ML estimates for real and hypothetical materials:

When amorphous SiO2-Al2O3-CaO (molar ratio 76:17:7) is calculated with ML-r2SCAN with HSE06's shift (remark: a learned potential made the glass; this method failed a lab check), the estimated Tauc bandgap Eg is 6.74 eV.
When amorphous Si0.69Mg0.31O0.92N0.52 is calculated with ML-r2SCAN with HSE06's shift (remark: a learned potential made the glass; this method failed a lab check), the estimated Tauc bandgap Eg is 5.26 eV.